Values estimated by a neural network for materials that may not exist (not simulated directly).

AlMg4Y3 (space group R-3m, rhombohedral) by ML-DFT (r2SCAN) -> hydrostatic bulk modulus 48 GPa
BiRhCrO6 (space group P42nm, tetragonal) by ML-r2SCAN+U -> hydrostatic bulk modulus 196 GPa
AlGa3Sc3 (space group C2/m, monoclinic) by ML-DFT (r2SCAN) -> hydrostatic bulk modulus 86 GPa
V4HfSc (space group F-43m, cubic) by ML-DFT (r2SCAN) -> hydrostatic bulk modulus 105 GPa
CaNiTiP3O12 (space group R3c, rhombohedral) by ML-r2SCAN+U -> hydrostatic bulk modulus 120 GPa
In3TeAu6Se2 (space group P2, monoclinic) by ML-DFT (r2SCAN) -> hydrostatic bulk modulus 58 GPa
C10H12Te3 (space group C2/m) by ML-r2SCAN+rVV10 -> hydrostatic bulk modulus 12 GPa
CrLi2O4 (space group Cmcm, orthorhombic) by ML-DFT (r2SCAN) -> hydrostatic bulk modulus 60 GPa
BiAu2O6P (space group Pnma, orthorhombic) by ML-DFT (r2SCAN) -> hydrostatic bulk modulus 58 GPa
BaSrPd2Zn2 (space group P-3m1) by ML-DFT (r2SCAN) -> hydrostatic bulk modulus 46 GPa
Ga2CdGeN4 (space group I-42m, tetragonal) by ML-DFT (r2SCAN) -> hydrostatic bulk modulus 178 GPa
PdNi2Nb (space group Pmmn, orthorhombic) by ML-DFT (r2SCAN) -> hydrostatic bulk modulus 221 GPa
Ti6CoIr (space group I4/mmm) by ML-DFT (r2SCAN) -> hydrostatic bulk modulus 143 GPa
Th2La9Si3I11Br2 (space group P4/mmm, tetragonal) by ML-r2SCAN+rVV10 -> hydrostatic bulk modulus 27 GPa
Ge2Te2MoSe4 (space group P-3m1) by ML-r2SCAN+rVV10 -> hydrostatic bulk modulus 27 GPa
Ag4ZrTe4 (space group I-42m) by ML-r2SCAN+rVV10 -> hydrostatic bulk modulus 43 GPa